Rough figures, taken from calculations and perturbed at random

Task: estimate the approximate HSE06 hybrid DFT result for Mg on Hf's site next to N on O's site in HfO2 (space group Pca21) (remark: the host may rearrange around Mg_Hf–N_O(0); Mg_Hf–N_O(-1) has rearranged away from the named sites; the host may rearrange around Mg_Hf–N_O(-1)).
Answer: charge-state transition level (0/−) referenced to the VBM 2.96 eV